BaZnSn2F8 (space group P-1) / ML-r2SCAN+rVV10 and r2SCAN / αh: 8.6
K6SrSm2AgSb5 (space group P-1, triclinic) / ML-r2SCAN+rVV10 and r2SCAN / αh: 2.00
SnBrF (space group Pnma, orthorhombic) / ML-r²SCAN / αh: 5.4
BiAg3Te3 (space group R-3) / ML-r2SCAN+rVV10 and r2SCAN / αh: 0.62
Mg2Be2MoP2O12 (space group P21/c) / ML-r²SCAN / αh: 7.5
Sr3In2P4 (space group C2/c) / ML-r2SCAN+rVV10 and r2SCAN / αh: 0.86
KSF5 (space group Pnma) / ML-r2SCAN+rVV10 and r2SCAN / αh: 16.5
Ra7SrO16 (space group P3m1, trigonal) / ML-r²SCAN / αh: 9.2
hafnium molybdate (HfMo2O8) (space group P-3m1, trigonal) / ML-r2SCAN+rVV10 and r2SCAN / αh: 5.1
AgZn2GaTe4 (space group I-42m, tetragonal) / ML-r2SCAN+rVV10 and r2SCAN / αh: 0.35
CaLaScInN3 (space group R3m, rhombohedral) / ML-r²SCAN / αh: 1.23
tripotassium tetracyanocuprate (K3Cu(CN)4) (space group R3c, rhombohedral) / ML-r²SCAN / αh: 18.7
BOCu (space group P1, triclinic) / ML-r2SCAN+rVV10 and r2SCAN / αh: 0.59
Mg4ZnS5 (space group R3m, rhombohedral) / ML-r2SCAN+rVV10 and r2SCAN / αh: 2.06
SrTiTeO6 (space group P312, trigonal) / ML-r²SCAN / αh: 6.5
Ca3Y4O9 (space group Pm-3m, cubic) / ML-r²SCAN / αh: 4.5